Task: estimate the ML-DFT (r2SCAN) result for Cu1 H1 Zr1 (101) (P4/nmm).
Answer: vacuum work function 4.11 eV